Neural-network predictions for possibly hypothetical materials (not first-principles results):

formula; space group; theory; remark; result
amorphous Hf–Si–Sc–O–N (21.1 at.% Hf, 8.1 at.% Si, 6 at.% Sc, 59.6 at.% O and 5.2 at.% N); -; ML-r²SCAN+rVV10; a learned potential made the glass; E 131 GPa
Li3Rb2Se4; R-3m; ML-DFT-r2SCAN; -; heat of formation -1.16 eV atom⁻¹
(H3O)K(HSO4)2; P21/c; ML-DFT-r2SCAN; -; predicted VBM–CBM gap 6.49 eV
Zr3Te (110)/tin(IV) fluoride (001) contact; -; ML-r²SCAN+rVV10 with HSE06 band edges; this method failed a lab check; φBn -0.02 eV